Values estimated by a neural network for possibly hypothetical materials (not first-principles results)

[ML-r2SCAN] SnTi₆Sb (Amm2), (100) surface plane: ΔE_H* (r2SCAN) = -1.38 eV
[ML-RPBE] ordered Hf₀.₂₅Zr₀.₇₅C (Cmmm), (201) surface plane: DFT-RPBE adsorption energy E_ads of S = -1.17 eV